Crystal & Symmetry & System & Functional & Result \\
\hline
NbHgP & P4$_2$/m & neutral mercury-site vacancy (V$_{\mathrm{Hg}}$), Hg-rich & ML-r²SCAN & defect formation energy 0.52 eV \\
Pd2MgSb3 & P-4m2 & - & ML-r²SCAN & resistivity ρ at 300 K 30.2 uOhm cm \\